{"compound": "C12H11FO4S", "space_group": "P-1", "method": "ML-r2SCAN", "clamped-ion dielectric permittivity ε(∞)": 2.80}
{"compound": "O7RaV2Zn", "space_group": "#14", "method": "ML-HSE06", "clamped-ion dielectric permittivity ε(∞)": 3.46}
{"compound": "BFe2O5Sc", "space_group": "#55", "method": "ML-HSE06", "clamped-ion dielectric permittivity ε(∞)": 3.88}
{"compound": "BrErO6Sr2", "space_group": "#225", "method": "ML-r2SCAN", "clamped-ion dielectric permittivity ε(∞)": 4.08}